Q: What does an ML model of a learned potential give for amorphous YSiON (21 at.% Y, 17.9 at.% Si, 48.9 at.% O and 12.2 at.% N)?
A: The density is 4.16 g/cm³.

Q: What does an ML model of a learned potential give for amorphous Si50La26Sc16Mg8 oxide?
A: The density is 3.82 g/cm³.

Task: estimate the ML model of a learned potential result for amorphous Se-As-Ge (33 at.% As and 6 at.% Ge, balance Se).
Answer: density 4.17 g/cm³

Q: What does an ML model of a learned potential give for amorphous Te-Ga-Si (12 at.% Ga and 6 at.% Si, balance Te)?
A: The density is 5.34 g/cm³.

Q: What does an ML model of a learned potential give for amorphous Si-Se-S-Ga (29 at.% Se, 26 at.% S and 13 at.% Ga, balance Si)?
A: The density is 3.01 g/cm³.

Q: What does an ML model of a learned potential give for amorphous aluminum magnesium lanthanum oxide (Al0.75Mg0.18La0.07O1.41)?
A: The density is 3.25 g/cm³.

Q: What does an ML model of a learned potential give for amorphous Se-Ge-Sb-S (36 at.% Ge, 8 at.% Sb and 5 at.% S, balance Se)?
A: The density is 4.57 g/cm³.

Task: estimate the ML model of a learned potential result for amorphous SiLaMgON (16.7 at.% Si, 15.9 at.% La, 6.2 at.% Mg, 56.2 at.% O and 4.9 at.% N).
Answer: density 4.48 g/cm³

Task: estimate the ML model of a learned potential result for amorphous ScSiON (21.8 at.% Sc, 17.9 at.% Si, 44 at.% O and 16.3 at.% N).
Answer: density 3.31 g/cm³

Task: estimate the ML model of a learned potential result for amorphous GeSe9.
Answer: density 4.02 g/cm³

Task: estimate the ML model of a learned potential result for amorphous Se-As-S (21 at.% As and 17 at.% S, balance Se).
Answer: density 3.83 g/cm³

Task: estimate the ML model of a learned potential result for amorphous silicon aluminum yttrium oxide (Si0.41Al0.32Y0.27O1.705).
Answer: density 3.29 g/cm³

Q: What does an ML model of a learned potential give for amorphous SiScON (24.7 at.% Si, 12.2 at.% Sc, 54.3 at.% O and 8.8 at.% N)?
A: The density is 2.79 g/cm³.

Task: estimate the ML model of a learned potential result for amorphous Si53La37Al10 oxynitride with 37% N.
Answer: density 4.40 g/cm³

Q: What does an ML model of a learned potential give for amorphous Ge22As9Se48Te21?
A: The density is 4.42 g/cm³.

Q: What does an ML model of a learned potential give for amorphous aluminum tellurium oxide (Al0.79Te0.21O1.605)?
A: The density is 3.54 g/cm³.

Task: estimate the ML model of a learned potential result for amorphous aluminum titanium strontium oxide (Al0.54Ti0.3Sr0.16O1.57).
Answer: density 3.60 g/cm³

Q: What does an ML model of a learned potential give for amorphous S-Sb-Si-Se (34 at.% Sb, 10 at.% Si and 9 at.% Se, balance S)?
A: The density is 3.72 g/cm³.

Task: estimate the ML model of a learned potential result for amorphous As42Y32Ta26 oxynitride with 8% N.
Answer: density 5.42 g/cm³

Q: What does an ML model of a learned potential give for amorphous Sb-Si (39 at.% Si, balance Sb)?
A: The density is 4.99 g/cm³.

Q: What does an ML model of a learned potential give for amorphous S68Sr28Sc4 oxynitride with 38% N?
A: The density is 3.66 g/cm³.

Task: estimate the ML model of a learned potential result for amorphous As68Ta21Y11 oxynitride with 28% N.
Answer: density 5.14 g/cm³

Task: estimate the ML model of a learned potential result for amorphous Te-Si-Sb-S (18 at.% Si, 17 at.% Sb and 11 at.% S, balance Te).
Answer: density 4.60 g/cm³

Task: estimate the ML model of a learned potential result for amorphous Se-Ge (7 at.% Ge, balance Se).
Answer: density 4.02 g/cm³